ML estimates for materials that may not exist (not calculations).

We ran ML-r²SCAN+rVV10 on amorphous Co54Sc30Nb16 oxide (remark: a learned potential made the glass) and found that its Young's modulus is 109 GPa.
We ran ML-DFT-r2SCAN on the (010) surface of Ba2CaUPo6 (P21/c) (from the bulk band edges) and found that its ionization energy is 4.88 eV.
We ran ML-DFT-r2SCAN on amorphous Zr0.75B0.25O0.239N1.09 (remark: a learned potential made the glass) and found that its static dielectric constant is 26.0.
When the In0.125Ga0.875As0.5625P0.4375/Hg0.0625Zn0.9375Se heterojunction on GaAs(001) is calculated with ML-HSE06 + spin-orbit coupling (remark: this method failed a lab check), the hole barrier from the first layer into the second is 0.62 eV.
We ran ML-HSE06 + spin-orbit coupling on the Si/Si0.96875Ge0.03125 heterojunction on Si0.5Ge0.5(110) (remark: this method failed a lab check) and found that its hole barrier from the first layer into the second is -0.02 eV.
We ran ML-DFT-HSE06 on Ga on Ta's site in LiTa3O8 (Cmcm) (remark: further charges may be stable) and found that its transition level above valence band (+1/0) is 1.12 eV.
When Al2GeWN2O12 (#176) is calculated with ML-DFT-r2SCAN, the bulk modulus is 78 GPa.
We ran ML-r²SCAN and r²SCAN+rVV10 on K4ZnAs2 (R-3m) and found that its electronic permittivity is 4.50.
When indium aluminum phosphide (In2AlP3) (#44) is calculated with ML-DFT-r2SCAN, the mean linear thermal expansion at 300 K is 4.5 ppm/K.
We ran ML-r²SCAN+rVV10 with HSE06 band edges on the tetragonal ZnF2(100)/cubic KCl(100) interface, fit 3 and found that its valence offset (film less substrate) is -1.57 eV.
We ran ML-DFT-r2SCAN on the Ta-Nb-Ir compound Ta6NbIr (#15) and found that its predicted band gap is 0.00 eV.
When S in dilute solid solution in fcc platinum is calculated with ML-DFT-r2SCAN, the heat of solution from its element is 1.76 eV.
When BaSi(PO4)2 (#12) (at 300 kelvin) is calculated with ML-DFT-r2SCAN, the isotopically pure lattice thermal conductivity is 4.9 W/(m K).
When amorphous In18Ge46Te36 is calculated with ML-r²SCAN with HSE06's shift (remark: a learned potential made the glass; this method failed a lab check), the predicted Tauc gap is 0.27 eV.
When the Si0.15625Ge0.84375/Si0.75Ge0.125Sn0.125 heterojunction on Si(001) is calculated with ML-HSE06 + spin-orbit coupling (remark: this method failed a lab check), the electron barrier from the first layer into the second is -0.31 eV.
When amorphous Ti7As31Se62 is calculated with ML-r²SCAN+rVV10 (remark: a learned potential made the glass), the formation energy is -0.16 eV/atom.